Learned estimates of DFT results for materials that may not exist (not simulated directly)

Calculations on Ni dissolved in Ta at 600 K with ML-DFT-r2SCAN yield a grain boundary segregation free energy of -1.31 eV.
Calculations on Nb in Pd at 600 K with ML-DFT-r2SCAN yield a grain boundary segregation free energy of -0.09 eV.
Calculations on In dissolved in Ni at 600 K with ML-DFT-r2SCAN yield a grain boundary segregation free energy of -0.74 eV.
Calculations on Pd dissolved in Ti at 500 K with ML-DFT-r2SCAN yield a grain boundary segregation free energy of -0.33 eV.
Calculations on C dissolved in W at 500 K with ML-DFT-r2SCAN yield a grain boundary segregation free energy of -2.85 eV.
Calculations on Sb dissolved in Cu at 450 K with ML-DFT-r2SCAN yield a grain boundary segregation free energy of -0.75 eV.
Calculations on Mo dissolved in Ti at 600 K with ML-DFT-r2SCAN yield a grain boundary segregation free energy of -0.41 eV.
Calculations on Bi dissolved in Co at 600 K with ML-DFT-r2SCAN yield a grain boundary segregation free energy of -1.06 eV.
Calculations on V in Ta at 500 K with ML-DFT-r2SCAN yield a grain boundary segregation free energy of -0.36 eV.
Calculations on V dissolved in Ru at 400 K with ML-DFT-r2SCAN yield a grain boundary segregation free energy of -0.18 eV.
Calculations on Hg dissolved in Ni at 650 K with ML-DFT-r2SCAN yield a grain boundary segregation free energy of -0.80 eV.
Calculations on V dissolved in Co at 500 K with ML-DFT-r2SCAN yield a grain boundary segregation free energy of -0.19 eV.
With ML-DFT-r2SCAN, we obtain for Sc dissolved in Rh at 600 K a grain boundary segregation free energy of -0.47 eV.
With ML-DFT-r2SCAN, we obtain for Fe dissolved in Ti at 650 K a grain boundary segregation free energy of -0.38 eV.
Calculations on Be dissolved in Al at 550 K with ML-DFT-r2SCAN yield a grain boundary segregation free energy of -0.38 eV.
Calculations on Al dissolved in Ru at 450 K with ML-DFT-r2SCAN yield a grain boundary segregation free energy of -0.37 eV.